According to ML-r²SCAN+rVV10, C2/m Gd3BiO3(100) on I-42m NiSi3P4(101), fit 3 (remark: this method failed a lab check) has a work of separation of 1.55 J/m².
According to ML-r²SCAN+rVV10, P4/nmm LiOH(001) on F-43m BN(110) (remark: this method failed a lab check) has a work of separation of 0.30 J/m².
At the ML-r²SCAN+rVV10 level, Pd2Si(11-21) (P-62m) on TaN(100) (Fm-3m) (remark: this method failed a lab check) shows a work of separation of 2.24 J/m².
According to ML-r²SCAN+rVV10, I41/amd TiO2(101) on R-3m MgCN2(01-12) (remark: this method failed a lab check) has a work of separation of 0.75 J/m².
At the ML-r²SCAN+rVV10 level, PtSi(100) (Pnma) on WC(11-20) (P-6m2) (remark: this method failed a lab check) shows a work of separation of 3.98 J/m².
According to ML-r²SCAN+rVV10, NbB2(0001) (P6/mmm) on SnO(001) (P4/nmm) (remark: this method failed a lab check) has a work of separation of 1.96 J/m².
According to ML-r²SCAN+rVV10, HfS2(0001) (P-3m1) on K2Te(110) (Fm-3m) (remark: this method failed a lab check) has a work of separation of 0.26 J/m².
At the ML-r²SCAN+rVV10 level, SrCl2(111) (Fm-3m) on RbHoO2(10-14) (R-3m) (remark: this method failed a lab check) shows a work of separation of 0.40 J/m².
According to ML-r²SCAN+rVV10, TiO2(101) (I41/amd) on BiFeO3(11-20) (R3c) (remark: this method failed a lab check) has a work of separation of 1.69 J/m².
At the ML-r²SCAN+rVV10 level, ZrS2(0001) (P-3m1) on LaNbO4(22-1) (C2/c) (remark: this method failed a lab check) shows a work of separation of 0.55 J/m².
According to ML-r²SCAN+rVV10, I4/mcm Zr2Ni(110) on P21/m Ir4Si5(001) (remark: this method failed a lab check) has a work of separation of 4.38 J/m².
According to ML-r²SCAN+rVV10, I4/mmm In(101) on P63/mmc InSe(0001) (remark: this method failed a lab check) has a work of separation of 0.33 J/m².
According to ML-r²SCAN+rVV10, Mo(110) (Im-3m) on HfSi2(010) (Cmcm) (remark: this method failed a lab check) has a work of separation of 5.03 J/m².
According to ML-r²SCAN+rVV10, Pm(0001) (P63/mmc) on HfRu(110) (Pm-3m) (remark: this method failed a lab check) has a work of separation of 3.11 J/m².
At the ML-r²SCAN+rVV10 level, Mg2Si(110) (Fm-3m) on Ca4P2O(001) (I4/mmm) (remark: this method failed a lab check) shows a work of separation of 0.86 J/m².
According to ML-r²SCAN+rVV10, Fddd TiSi2(111) on Pm-3m HoTl(100), fit 2 (remark: this method failed a lab check) has a work of separation of 3.08 J/m².
At the ML-r²SCAN+rVV10 level, ScNiBi(110) (F-43m) on ScAuSn(110) (F-43m) (remark: this method failed a lab check) shows a work of separation of 2.89 J/m².
At the ML-r²SCAN+rVV10 level, P-3m1 ZrS2(0001) on Cmce P(010) (remark: this method failed a lab check) shows a work of separation of 0.31 J/m².
According to ML-r²SCAN+rVV10, Fd-3m YPt2(110) on P63/mmc Ru(0001) (remark: this method failed a lab check) has a work of separation of 3.83 J/m².
At the ML-r²SCAN+rVV10 level, Fm-3m Ag(100) on F-43m NiMnSb(100) (remark: this method failed a lab check) shows a work of separation of 2.34 J/m².
At the ML-r²SCAN+rVV10 level, TaN(10-10) (P-62m) on Ba2MgWO6(110) (Fm-3m), fit 2 (remark: this method failed a lab check) shows a work of separation of 2.30 J/m².
According to ML-r²SCAN+rVV10, P63/mmc MoS2(0001) on Fdd2 PdF4(110) (remark: this method failed a lab check) has a work of separation of 0.53 J/m².
At the ML-r²SCAN+rVV10 level, IrO2(100) (P42/mnm) on LaGaO3(001) (Pnma) (remark: this method failed a lab check) shows a work of separation of 3.04 J/m².
At the ML-r²SCAN+rVV10 level, YTaO4(001) (P2/c) on WN(0001) (P-6m2) (remark: this method failed a lab check) shows a work of separation of 3.05 J/m².